the Hf(0001)/1L-MoSSe (Se side down) contact was studied in ML-r2SCAN+rVV10 with HSE06 band edges (remark: this method failed a lab check), where its electron barrier equals 0.79 eV.